compound & space group & theory & remark & result \\
\hline
Sr$_4$HfSnO$_8$ & P2$_1$/c, No. 14 & ML-r²SCAN & - & electronic permittivity by r2SCAN 3.70 \\
CsLiSe & P4/nmm & ML-r²SCAN & - & static dielectric constant 8.9 \\
(100)-oriented Be(IO$_3$)$_2$ surface & Pa$\bar{3}$, No. 205 & ML-r²SCAN & - & ionization energy 7.52 eV \\
CaNb$_2$O$_4$(010)/hexagonal MoS$_2$(0001) junction & - & ML-r²SCAN+rVV10 & this method failed a lab check & work of separation 0.90 J/m² \\
Cd$_3$TaO$_6$ & C2/m, No. 12 & ML-r²SCAN & - & formation energy -1.74 eV per atom \\
a-La-Al-O-N (cation ratio La:Al = 59:41, N/(N+O) = 0.45) & - & ML-r²SCAN+rVV10 & a learned potential made the glass & density 5.33 g/cm³ \\
film of YZn(100) on KMgF$_3$(100) & - & ML-r²SCAN+rVV10 with HSE06 band edges & this method failed a lab check & electron barrier 2.48 eV \\
Fe$_2$Sb$_2$O$_7$ & P$\bar{1}$, No. 2 & ML-GW (G0W0 from r²SCAN) & - & predicted band gap 0.91 eV \\
a-Si-Y-O-N (cation ratio Si:Y = 87:13, N/(N+O) = 0.09) & - & an ML model of a learned potential & - & density 2.65 g/cm³ \\
Mg2Ga3Sb4F21 & P-1 & ML-r²SCAN and r²SCAN+rVV10 & - & electronic permittivity 2.66 \\
AgSbS$_2$ & Pnma, No. 62 & ML-r²SCAN & - & hole mass 1.33 m_e \\
Ta(110)/CaO(001) & - & ML-r²SCAN+rVV10 & this method failed a lab check & work of separation 1.20 J/m² \\
Be(0001) on MoO2(010) (tugarinovite structure) & - & ML-r²SCAN+rVV10 & this method failed a lab check & work of separation 2.02 J/m² \\
Sc$_2$ZrGe$_5$Te & Pmmn, No. 59 & ML-r²SCAN & - & shear modulus 56 GPa \\
HfRu/Ga$_2$AsP(001) interface & - & ML-r²SCAN & - & interface energy 1.05 J/m² \\
MgWO$_4$(010) on a HfSiO$_4$(100) substrate & - & ML-r²SCAN+rVV10 with HSE06 band edges & - & valence offset (film less substrate) 0.23 eV \\